To the reader: each result here is what a machine-learned model estimates the named functional would give, not a calculation or measurement. Some random noise has been added.

Density functional theory with ML-estimated HSE06 puts the binding energy for a pair of adjacent defects in GaSb comprising interstitial Cl and interstitial Pt (remark: all defects neutral) at about 0.9 eV.
This section concerns N substituting for Si in the first coordination shell of substitutional Re on the Si site in Si (remark: all defects neutral), whose defect-pair binding energy in ML-estimated HSE06 is 2.0 eV.
The binding energy (energy released when two neutral defects form a neutral pair) for the Pt-on-Ge substitution and B occupying one Si site side by side in SiGe, ordered as zinc blende (the real alloy is random), according to ML-estimated HSE06, is -0.1 eV.
Checked the ML-estimated HSE06 binding energy (separated minus paired, all defects neutral) for the first-neighbour pair formed by the Te-on-C substitution and the Y-on-Si substitution in SiC (F-43m) and got 2.11 eV.
Our ML-estimated r2SCAN estimate of the segregation energy per atom (most stable interface position minus a position inside the semiconductor) for the PdSn4/Si(110) heterointerface hosting the Sn-on-Si substitution (remark: an idealized interface) is -0.3 eV.
Q: What is the ML-estimated HSE06 binding energy of the added interstitial for the Si2V cluster in Ge with one Pt atom in an interstitial position attached (remark: all defects neutral)? A: 4.9 eV.
For the interface segregation energy for the ZrSi2/Ge(001) interface with a single In atom replacing Ge (remark: an idealized interface), the ML-estimated r2SCAN value is about -0.9 eV.
ML-estimated r2SCAN predicts the interface segregation energy (referenced to the dopant inside the semiconductor, negative if the best interface site attracts it) for Bi on the Ge sublattice at the Ge(110) face beneath a layer of TaC (remark: an idealized interface) to be -1.3 eV.
ML-estimated r2SCAN+rVV10 puts the relaxed separation energy per unit area for Fe2P-type Pd2Si(10-11) covered first with 7.0e14 atoms/cm² of Cl and then with Bi(0001) (remark: this method has passed no lab check, and failed one on pairs that react) at about 0.38 J/m².
The pair binding strength (energy by which the neutral pair lies below its separate neutral constituents) for the Br_O substitutional defect next to the Mo interstitial in monoclinic HfO2, according to ML-estimated HSE06, is -0.29 eV.
Q: What is the ML-estimated r2SCAN minimum segregation energy (interface minus semiconductor interior, at the most favourable site) for a single P atom replacing Si at the Si(110) face beneath a layer of Pt (remark: an idealized interface)? A: -1.1 eV.
For the first-neighbour pair formed by F at a site normally held by P and one B atom in place of a host Ga atom in zinc-blende GaP, ML-estimated HSE06 gives the binding energy (drop in energy from two distant neutral defects to one neutral pair) as 0.2 eV.
For the nearest-neighbour configuration of the Cd-on-Al substitution and Zr substituting for Al in AlN (P63mc), the pair binding energy (neutral charge states, negative if unbound) at the ML-estimated HSE06 level of theory is 4.59 eV.
The predicted segregation energy (dopant energy at the best interface site minus that inside the semiconductor) for a single C interstitial at the Ni5Ga3/Si(001) interface (remark: an idealized interface), using ML-estimated r2SCAN, is -2.20 eV.
ML-estimated r2SCAN relaxed work of separation for the CuZn(110)/wurtzite-type GaN(10-10) junction incorporating 6.1 atoms/nm² of B (remark: not checked against measurements): about 2.1 J/m².
Within ML-estimated r2SCAN, the dopant segregation energy for an interstitial Li atom at the amorphous Nb2O5/Si(001) interface (remark: an idealized interface; a learned potential made the glass) comes to -1.74 eV.
The predicted stepwise interstitial binding energy for an interstitial F atom trapped by a complex of one vacancy and one Bi on adjoining lattice sites in Ge (remark: all defects neutral), using ML-estimated HSE06, is about 1.9 eV.
